Machine-learning estimates, not calculations

{"formula": "3C-SiC", "case": "As_C–V_C pair with charge -1", "xc": "ML-predicted r2SCAN", "migration barrier [eV]": 4.2}